Predictions of a model fitted to DFT for possibly hypothetical materials (not first-principles results)

Ni4YbAs2 in P42/mnm by ML-r2SCAN -> states at Fermi level 0.89 per eV per atom
Zn2IrSrGe in P4/mmm by ML-r2SCAN -> resistivity times mean free path 19.0 ×10⁻¹⁶ Ω m²